ML estimates for materials that may not exist (not first-principles results).

We ran ML-HSE06+SOC on the ZnSe–GaAs1−xSbx (x = 0.5625) heterointerface, strained to In0.3125Ga0.6875P (001) (remark: this method failed a lab check) and found that its ΔE_c (second layer relative to the first layer) is 0.0 eV.
We ran ML-HSE06+SOC on GaAs/In0.375Al0.625As0.4375Sb0.5625 on GaAs(001) (remark: this method failed a lab check) and found that its ΔE_c (second layer relative to the first layer) is 0.1 eV.
When the GaAs1−xPx (x = 0.75)–InxGa1−xAs (x = 0.25) heterointerface, strained to Au (110) is calculated with ML-HSE06+SOC (remark: this method failed a lab check), the ΔE_c (second layer relative to the first layer) is -0.3 eV.
We ran ML-HSE06+SOC on the CdS1−xSex (x = 0.5625)–In0.5Al0.5As0.1875Sb0.8125 heterointerface, strained to InAs (001) (remark: this method failed a lab check) and found that its ΔE_c (second layer relative to the first layer) is 0.9 eV.
When AlP/Al0.875Ga0.125As0.6875Sb0.3125 on GaAs(001) is calculated with ML-HSE06+SOC (remark: this method failed a lab check), the ΔE_c (second layer relative to the first layer) is 0.5 eV.
We ran ML-HSE06+SOC on the InxAl1−xAs (x = 0.125)–GaP heterointerface, strained to GaAs (001) (remark: this method failed a lab check) and found that its ΔE_c (second layer relative to the first layer) is -0.1 eV.
We ran ML-HSE06+SOC on Si0.90625Sn0.09375/Si0.9375Ge0.0625 on Si0.21875Ge0.78125(001) (remark: this method failed a lab check) and found that its ΔE_c (second layer relative to the first layer) is -0.2 eV.
We ran ML-HSE06+SOC on Ge/Si0.875Ge0.125 on Si0.5Ge0.5(001) (remark: this method failed a lab check) and found that its ΔE_c (second layer relative to the first layer) is -0.6 eV.
We ran ML-HSE06+SOC on In0.375Ga0.625Sb/In0.625Ga0.375As0.1875Sb0.8125 on In0.3125Al0.6875Sb(001) (remark: this method failed a lab check) and found that its ΔE_c (second layer relative to the first layer) is -0.2 eV.
When the In0.0625Ga0.9375As0.8125P0.1875–In0.25Al0.625Ga0.125P heterointerface, strained to GaAs (001) is calculated with ML-HSE06+SOC (remark: this method failed a lab check), the ΔE_c (second layer relative to the first layer) is 0.0 eV.
We ran ML-HSE06+SOC on the In0.5Ga0.5As0.0625Sb0.9375–In0.1875Al0.8125As0.625Sb0.375 heterointerface, strained to InAs (001) (remark: this method failed a lab check) and found that its ΔE_c (second layer relative to the first layer) is 0.4 eV.
We ran ML-HSE06+SOC on the GaAs–Al0.75Ga0.25P0.6875Sb0.3125 heterointerface, strained to GaAs (001) (remark: this method failed a lab check) and found that its ΔE_c (second layer relative to the first layer) is 0.0 eV.
When the Al0.9375Ga0.0625As0.875P0.125–In0.0625Al0.3125Ga0.625As heterointerface, strained to AlAs0.9375P0.0625 (001) is calculated with ML-HSE06+SOC (remark: this method failed a lab check), the ΔE_c (second layer relative to the first layer) is 0.1 eV.
When the In0.1875Ga0.8125As0.6875Sb0.3125–In0.5Al0.125Ga0.375P heterointerface, strained to GaAs (001) is calculated with ML-HSE06+SOC (remark: this method failed a lab check), the ΔE_c (second layer relative to the first layer) is 0.3 eV.
When Zn0.1875Cd0.8125Se/Cd0.25Mg0.75S0.4375Se0.5625 on MgSe(110) is calculated with ML-HSE06+SOC (remark: this method failed a lab check), the ΔE_c (second layer relative to the first layer) is 0.7 eV.
When the In0.25Al0.1875Ga0.5625N–AlN heterointerface, strained to In0.3125Al0.6875N (10−10) is calculated with ML-HSE06+SOC (remark: this method failed a lab check), the ΔE_c (second layer relative to the first layer) is 1.5 eV.
When the Zn0.5625Mg0.4375S0.3125Se0.6875–InxAl1−xAs (x = 0.875) heterointerface, strained to GaAs (001) is calculated with ML-HSE06+SOC (remark: this method failed a lab check), the ΔE_c (second layer relative to the first layer) is -0.7 eV.
When the In0.0625Al0.1875Ga0.75N–In0.1875Al0.125Ga0.6875N heterointerface, strained to GaN (0001) is calculated with ML-HSE06+SOC (remark: this method failed a lab check), the ΔE_c (second layer relative to the first layer) is -0.4 eV.
When the InSb–InxAl1−xAs (x = 0.875) heterointerface, strained to AlP (110) is calculated with ML-HSE06+SOC (remark: this method failed a lab check), the ΔE_c (second layer relative to the first layer) is 0.2 eV.
We ran ML-HSE06+SOC on the In0.25Al0.625Ga0.125Sb–InxGa1−xSb (x = 0.1875) heterointerface, strained to InAs (001) (remark: this method failed a lab check) and found that its ΔE_c (second layer relative to the first layer) is -0.5 eV.
When Si0.59375Ge0.40625/Si0.6875Ge0.3125 on Ge(110) is calculated with ML-HSE06+SOC (remark: this method failed a lab check), the ΔE_c (second layer relative to the first layer) is -0.1 eV.
We ran ML-HSE06+SOC on the InxAl1−xP (x = 0.9375)–InxAl1−xAs (x = 0.5625) heterointerface, strained to InAs (110) (remark: this method failed a lab check) and found that its ΔE_c (second layer relative to the first layer) is 0.1 eV.
When Al0.875Ga0.125Sb/In0.1875Al0.3125Ga0.5As0.125Sb0.875 on InP(001) is calculated with ML-HSE06+SOC (remark: this method failed a lab check), the ΔE_c (second layer relative to the first layer) is 0.0 eV.
We ran ML-HSE06+SOC on the Zn0.375Cd0.625S0.25Se0.75–CdS1−xSex (x = 0.5) heterointerface, strained to InP (001) (remark: this method failed a lab check) and found that its ΔE_c (second layer relative to the first layer) is -0.2 eV.
When CdSe/Cd0.625Mg0.375S0.6875Se0.3125 on In0.75Al0.25As(110) is calculated with ML-HSE06+SOC (remark: this method failed a lab check), the ΔE_c (second layer relative to the first layer) is 0.4 eV.
When the In0.3125Al0.4375Ga0.25N–CdO heterointerface, strained to GaN (0001) is calculated with ML-HSE06+SOC (remark: this method failed a lab check), the ΔE_c (second layer relative to the first layer) is -1.1 eV.
When the Si0.65625Ge0.21875Sn0.125–AlxGa1−xAs (x = 0.75) heterointerface, strained to GaAs (001) is calculated with ML-HSE06+SOC (remark: this method failed a lab check), the ΔE_c (second layer relative to the first layer) is 0.3 eV.
We ran ML-HSE06+SOC on GaAs/Al0.25Ga0.75As0.5Sb0.5 on GaP0.375Sb0.625(001) (remark: this method failed a lab check) and found that its ΔE_c (second layer relative to the first layer) is 0.5 eV.
When the ZnS1−xSex (x = 0.9375)–ZnxMg1−xS (x = 0.4375) heterointerface, strained to GaP (001) is calculated with ML-HSE06+SOC (remark: this method failed a lab check), the ΔE_c (second layer relative to the first layer) is 0.2 eV.
We ran ML-HSE06+SOC on the In0.0625Al0.5Ga0.4375As–AlAs1−xPx (x = 0.75) heterointerface, strained to InAs (001) (remark: this method failed a lab check) and found that its ΔE_c (second layer relative to the first layer) is -0.2 eV.
When the InxAl1−xN (x = 0.375)–AlxGa1−xN (x = 0.25) heterointerface, strained to In0.0625Al0.9375N (0001) is calculated with ML-HSE06+SOC (remark: this method failed a lab check), the ΔE_c (second layer relative to the first layer) is 0.8 eV.
When the Si–Si1−xGex (x = 0.21875) heterointerface, strained to Si0.03Ge0.97 (001) is calculated with ML-HSE06+SOC (remark: this method failed a lab check), the ΔE_c (second layer relative to the first layer) is 0.2 eV.